{"formula": "ReBaO4", "sg": "P-42c", "xc": "ML-HSE06 with spin-orbit coupling where it matters, over all directions", "electron band mass [m₀]": 3.3}
{"formula": "InMg2AsTe2", "sg": "P63mc", "xc": "ML-r2SCAN+rVV10", "electron band mass [m₀]": 0.154}
{"formula": "Ge2MoO7", "sg": "P-42m", "xc": "ML-r2SCAN+rVV10", "electron band mass [m₀]": 1.49}
{"formula": "RbMgCl3", "sg": "P63/mmc", "xc": "ML-r2SCAN+rVV10", "electron band mass [m₀]": 0.38}
{"formula": "NpLi2K2O4", "sg": "C2/m", "xc": "ML-r2SCAN meta-GGA", "electron band mass [m₀]": 6.5}
{"formula": "HgK3Rb3Cl8", "sg": "R-3m", "xc": "ML-r2SCAN+rVV10", "electron band mass [m₀]": 0.81}
{"formula": "Li2LaScS5", "sg": "P2/m", "xc": "ML-r2SCAN+rVV10", "electron band mass [m₀]": 0.60}
{"formula": "MgSc6Ge3Pb2Se18", "sg": "P1", "xc": "ML-r2SCAN+rVV10", "electron band mass [m₀]": 1.33}
{"formula": "Rb6O5SbBr", "sg": "F-43m", "xc": "ML-r2SCAN+rVV10", "electron band mass [m₀]": 0.46}
{"formula": "C13H16Br6O", "sg": "C2", "xc": "ML-r2SCAN+rVV10", "electron band mass [m₀]": 4.5}
{"formula": "Ti4Tb6Ca3Ba4O24", "sg": "Fmm2", "xc": "ML-r2SCAN meta-GGA", "electron band mass [m₀]": 1.81}
{"formula": "CuLi5Sr20O22", "sg": "P1", "xc": "ML-r2SCAN meta-GGA", "electron band mass [m₀]": 4.8}
{"formula": "C26H30N4O9", "sg": "C2", "xc": "ML-r2SCAN+rVV10", "electron band mass [m₀]": 12.1}
{"formula": "Cu2Ga4Pa2K8Te17", "sg": "I4/m", "xc": "ML-r2SCAN+rVV10", "electron band mass [m₀]": 4.4}
{"formula": "CoHgO2", "sg": "P3121", "xc": "ML-r2SCAN+U", "electron band mass [m₀]": 0.55}
{"formula": "PuK3Rb2O6", "sg": "C2/m", "xc": "ML-r2SCAN+U", "electron band mass [m₀]": 24.4}